Surrogate-model predictions

Crystal, Space group, System, Theory, Remark, Result
beta-Ga₂O₃, "C2/m, no. 12", defect pair of O-site N and a N interstitial defect, surrogate DFT-HSE06, shallow levels aren't counted, transition level below conduction band (+4/+3) 3.49 eV
GaAs, -, defect pair of Ga-site In and a Cl interstitial defect, surrogate DFT-HSE06, -, binding energy (positive if they attract) (between neutral defects) 0.12 eV